| compound | method | remark | work of separation [J/m²] |
|---|---|---|---|
| film of CaMnO3(010) on cubic NbN(100) | ML-r2SCAN+rVV10 | this method failed a lab check | 3.98 |
| film of NbO(100) on MnPt(110), fit 2 | ML-r2SCAN+rVV10 | this method failed a lab check | 3.85 |
| film of YZn(100) on V2MoO8(010) | ML-r2SCAN+rVV10 | this method failed a lab check | 4.79 |
| film of BP(110) on Ba2NF(10-14) | ML-r2SCAN+rVV10 | this method failed a lab check | 0.79 |
| film of BeTe(111)B on BaO2H2(001) | ML-r2SCAN+rVV10 | this method failed a lab check | 1.35 |
| film of ScAlO3(001) on Zn2PN3(100) | ML-r2SCAN+rVV10 | this method failed a lab check | 1.68 |
| film of hexagonal La(0001) on YPd3(111) | ML-r2SCAN+rVV10 | this method failed a lab check | 2.75 |
| film of LaOF(100) on CuInS2(110) | ML-r2SCAN+rVV10 | this method failed a lab check | 1.23 |
| film of Tb(0001) on CoSi(110) | ML-r2SCAN+rVV10 | this method failed a lab check | 3.53 |
| Fm-3m Cu(100) on I-42d AgAlTe2(101) | ML-r2SCAN+rVV10 | this method failed a lab check | 1.41 |
| Pm-3m ErMg(100) on I4mm Pb2ZrTiO6(110) [perovskite (100)] | ML-r2SCAN+rVV10 | this method failed a lab check | 3.38 |
| film of MgBr2(0001) on CuGaS2(101), fit 2 | ML-r2SCAN+rVV10 | this method failed a lab check | 0.16 |
| P63mc InN(11-20) on P21/c HfS2(10-1) | ML-r2SCAN+rVV10 | this method failed a lab check | 1.14 |
| Fm-3m TiN(100) on P21/c HfO2(10-1) | ML-r2SCAN+rVV10 | this method failed a lab check | 1.39 |
| film of ZrSiSe(001) on NaBr(100) | ML-r2SCAN+rVV10 | this method failed a lab check | 0.25 |
| film of TaN(10-11) [P-6m2] on Ge(111) | ML-r2SCAN+rVV10 | this method failed a lab check | 3.19 |
| film of Nb3Si2(110) on HfN(100) | ML-r2SCAN+rVV10 | this method failed a lab check | 2.95 |
| film of Mg2GeO4(110) on AgInSe2(110) | ML-r2SCAN+rVV10 | this method failed a lab check | 1.26 |
| film of Ir4Si5(001) on CaAl4O7(100) | ML-r2SCAN+rVV10 | this method failed a lab check | 1.33 |
| film of ScAl3(111) on MgAl2Se4(0001) | ML-r2SCAN+rVV10 | this method failed a lab check | 0.31 |
| film of SrCaSn(001) on Cu2ZnSnS4(001), fit 2 | ML-r2SCAN+rVV10 | this method failed a lab check | 1.95 |
| I41/amd Sn(101) on R-3m CdCN2(01-12) | ML-r2SCAN+rVV10 | this method failed a lab check | 0.50 |
| film of LaBi(100) on BaS(100) | ML-r2SCAN+rVV10 | this method failed a lab check | 0.64 |
| film of InGaAs2(100) [zincblende (110)] on Si2CN4(100) | ML-r2SCAN+rVV10 | this method failed a lab check | 0.85 |
| film of Sb2Te(0001) on Ca5P3O12F(11-20) | ML-r2SCAN+rVV10 | this method failed a lab check | 0.27 |
| film of Tl2PtCl6(111) on Pd(100) | ML-r2SCAN+rVV10 | this method failed a lab check | 1.35 |
| film of Nb2GaC(10-10) on As2Se3(010), fit 2 | ML-r2SCAN+rVV10 | this method failed a lab check | 1.08 |
| film of PtSi(100) on Co2FeAl(110) | ML-r2SCAN+rVV10 | this method failed a lab check | 3.72 |
| film of Au(100) on BAs(111)B | ML-r2SCAN+rVV10 | this method failed a lab check | 1.96 |
| film of TbMg(110) on MgB7(001) | ML-r2SCAN+rVV10 | this method failed a lab check | 2.79 |
| Fm-3m LiCl(100) on P4/mmm CoPt(101), fit 3 | ML-r2SCAN+rVV10 | this method failed a lab check | 0.64 |
| film of rhombohedral CuAlO2(01-12) on NaTmS2(0001) | ML-r2SCAN+rVV10 | this method failed a lab check | 0.37 |